Estimates for ideal, clean interfaces

## Nb(100)/HgI₂(001) junction
ML-estimated r2SCAN+rVV10 results
remark: this method failed a lab check: work of separation
work per unit area to separate the interface into two free surfaces: 2.18 J m-2

## PtSn(101̄0)/Li₂S(110) junction
ML-estimated r2SCAN+rVV10 results
remark: this method failed a lab check: work of separation
work per unit area to separate the interface into two free surfaces: 0.89 J m-2

## VFeSb(110)/InS(100) junction
ML-estimated r2SCAN+rVV10 results
work per unit area to separate the interface into two free surfaces: 1.69 J m-2

## Y₂C(0001)/HoHg(111) junction
ML-estimated r2SCAN+rVV10 results
work per unit area to separate the interface into two free surfaces: 2.17 J m-2

## YNi₂(100)/LiBr(100) junction
ML-estimated r2SCAN+rVV10 results
remark: this method failed a lab check: work of separation
work per unit area to separate the interface into two free surfaces: 0.5 J m-2

## VRh₃(100)/ScRh₃(100) junction
ML-estimated r2SCAN+rVV10 results
work per unit area to separate the interface into two free surfaces: 6.56 J m-2

## Pt₂Si(101)/PtSi(101) junction
ML-estimated r2SCAN+rVV10 results
work per unit area to separate the interface into two free surfaces: 2.58 J m-2

## Cmcm CaAg(001) on I-42d AgAlS2(101)
ML-estimated r2SCAN+rVV10 results
remark: this method failed a lab check: work of separation
work per unit area to separate the interface into two free surfaces: 1.62 J m-2

## Cmcm YGe3(010) on I-42d ZnSiAs2(110)
ML-estimated r2SCAN+rVV10 results
remark: this method failed a lab check: work of separation
work per unit area to separate the interface into two free surfaces: 1.71 J m-2

## Pd(001)/Si-terminated W5Si3-type Mo₅Si₃(110)
ML-estimated r2SCAN+rVV10 results
remark: this method has passed no lab check, and failed one on pairs that react
reversible work per unit area to separate the interface into two free surfaces: 4.12 J m-2

## Na₃AgO₂(110)/MgO(100) junction
ML-estimated r2SCAN+rVV10 results
work per unit area to separate the interface into two free surfaces: 0.89 J m-2

## P42/mnm RuO2(110) on Cmcm ScGe2(001)
ML-estimated r2SCAN+rVV10 results
work per unit area to separate the interface into two free surfaces: 2.8 J m-2

## FeS₂(100)/TbN(100) junction
ML-estimated r2SCAN+rVV10 results
work per unit area to separate the interface into two free surfaces: 1.11 J m-2

## KBiS₂(101̄4)/ZnPtF₆(011̄2) junction
ML-estimated r2SCAN+rVV10 results
work per unit area to separate the interface into two free surfaces: 0.58 J m-2

## I4/mmm Gd2BiO2(001) on P6/mmm LaGa2(0001)
ML-estimated r2SCAN+rVV10 results
work per unit area to separate the interface into two free surfaces: 2.51 J m-2

## SrRuO₃(100)/CdO(100) junction
ML-estimated r2SCAN+rVV10 results
remark: this method failed a lab check: work of separation
work per unit area to separate the interface into two free surfaces: 1.2 J m-2